Surrogate-model predictions

According to ML-estimated r2SCAN+rVV10, MoB$_2$(10$\bar{1}$1) [R$\bar{3}$m]/Ti$_3$B$_4$(001) [Immm] has a separation work of 4.9 J/m^2.
According to ML-estimated r2SCAN+rVV10, V$_3$Sb(111) [Pm$\bar{3}$n]/Li$_2$S(111) [Fm$\bar{3}$m] (remark: this method failed a lab check: work of separation) has a separation work of 1.6 J/m^2.
According to ML-estimated r2SCAN+rVV10, FeNi$_3$(100) [Pm$\bar{3}$m]/PbSe(100) [Fm$\bar{3}$m] (remark: this method failed a lab check: work of separation) has a separation work of 2 J/m^2.
According to ML-estimated r2SCAN+rVV10, R-3m Pt3Te4(0001) on P6/mmm ZrB2(0001) has a separation work of 2.5 J/m^2.
According to ML-estimated r2SCAN+rVV10, Pt(100) [Fm$\bar{3}$m]/InP(100) [F$\bar{4}$3m] (remark: this method failed a lab check: work of separation) has a separation work of 3.8 J/m^2.
At the ML-estimated r2SCAN+rVV10 level, Zr$_2$InN(10$\bar{1}$0) [P6$_3$/mmc]/NiGe(001) [Pnma] shows a separation work of 1.9 J/m^2.
At the ML-estimated r2SCAN+rVV10 level, LuRh$_2$(110) [Fd$\bar{3}$m]/InSb(110) [F$\bar{4}$3m] (remark: this method failed a lab check: work of separation) shows a separation work of 2.4 J/m^2.
According to ML-estimated r2SCAN+rVV10, MgPSe$_3$(0001) [R$\bar{3}$]/Rb$_2$Se(111) [Fm$\bar{3}$m] has a separation work of 0.2 J/m^2.
At the ML-estimated r2SCAN+rVV10 level, the interface between Ir(001) and LaAlO$_3$(10$\bar{1}$0) (rhombohedral perovskite structure) (remark: this method failed a lab check: a work of adhesion's change between two substrates) shows an ideal work of separation (W$_{sep}$) of 1.4 J/m^2.
According to ML-estimated r2SCAN+rVV10, MoP(0001) [P$\bar{6}$m2]/TaC(100) [Fm$\bar{3}$m] has a separation work of 3.9 J/m^2.
At the ML-estimated r2SCAN+rVV10 level, TbAs(100) [Fm$\bar{3}$m]/Ba$_2$SnO$_4$(001) [I4/mmm] (remark: this method failed a lab check: work of separation) shows a separation work of 1.1 J/m^2.
At the ML-estimated r2SCAN+rVV10 level, NbN(10$\bar{1}$0) [P$\bar{6}$m2]/Mo$_3$B$_2$(201) [P4/mbm] shows a separation work of 3.3 J/m^2.